A machine-learned model estimated all of the following values to approximate the stated functional; they are not calculations or measurements. Some random noise has been added.

Here the attachment energy (one extra neutral interstitial joining a neutral cluster, positive if bound) for interstitial Cu bound to a single GaV defect in germanium is given by ML-HSE06 as 3.2 eV.
Modelling B-ended MgB2(10-14) (aluminium diboride structure) covered first with 11.7 atoms/nm² of N and then with Cu(111) (remark: this method has passed no lab check, and failed one on pairs that react) with ML-r2SCAN+rVV10, one finds that the work of separation (relaxed, with the impurity staying on whichever surface gives the lower energy) is 1.0 J/m2.
This section concerns P at a site normally held by Ge and a single O vacancy side by side in rutile GeO2, whose neutral binding energy (referenced to the two isolated neutral defects, positive if pairing is favoured) in ML-HSE06 is about -0.30 eV.
Estimated energy of segregation (dopant at the optimal interface site minus dopant in the semiconductor) for substitutional N at the interface of Ti on Ge(110) (remark: an idealized interface) (ML-r2SCAN): -3.6 eV.
Next is substitutional Be and Sb on a host lattice site on neighbouring sites in silicon (remark: all defects neutral), where ML-HSE06 puts the defect-pair binding energy at 2.2 eV.
